Surrogate-model predictions for known or invented materials (not first-principles results):

We ran ML-r²SCAN on tetragonal FeLi$_{9}$Sc$_{2}$ [P4/mmm] and found that its plasma frequency is 3.09 eV.
When NdIrIn2 [Pccn] is calculated with ML-r²SCAN, the plasma frequency is 3.24 eV.
When La2Co7Pd16Rh8 [I-4m2] is calculated with ML-r²SCAN, the plasma frequency is 3.09 eV.
We ran ML-r²SCAN on orthorhombic Ge$_{2}$NiPd$_{3}$ [Ibam] and found that its plasma frequency is 3.01 eV.
When tetragonal S$_{9}$Sc$_{7}$Zn [P4/mnc] is calculated with ML-r²SCAN, the plasma frequency is 3.66 eV.
When tetragonal Cd$_{6}$InPd [P4/mmm] is calculated with ML-r²SCAN, the plasma frequency is 7.45 eV.
We ran ML-r²SCAN on monoclinic InMo [C2/m] and found that its plasma frequency is 3.77 eV.
We ran ML-r²SCAN on hexagonal BaGa$_{6}$Pt$_{4}$ [P-6m2] and found that its plasma frequency is 4.92 eV.
When orthorhombic As$_{3}$Ti$_{13}$ [Amm2] is calculated with ML-r²SCAN, the plasma frequency is 1.76 eV.
We ran ML-r²SCAN on monoclinic Ga$_{9}$Pd$_{3}$Sr [C2/m] and found that its plasma frequency is 4.59 eV.
We ran ML-r2SCAN+rVV10 on orthorhombic La$_{29}$Sb$_{7}$Si$_{7}$Te$_{16}$ [Pca2$_{1}$] and found that its plasma frequency is 2.07 eV.
When orthorhombic InSi$_{3}$Y$_{3}$ [Imm2] is calculated with ML-r²SCAN, the plasma frequency is 3.11 eV.
We ran ML-r²SCAN on rhombohedral Cu$_{4}$Rh$_{5}$Sc$_{4}$Ti$_{2}$ [R-3m] and found that its plasma energy in r2SCAN is 3.19 eV.
When Sm11Ni4In9 [Cmmm] is calculated with ML-r²SCAN, the plasma frequency is 2.47 eV.
We ran ML-r²SCAN on tetragonal KPd$_{4}$Ta$_{3}$Ti$_{3}$ [P4/nmm] and found that its plasma frequency is 3.28 eV.
We ran ML-r²SCAN on tetragonal As$_{5}$CuGa$_{8}$MgP$_{5}$ [P4/mmm] and found that its plasma frequency is 3.06 eV.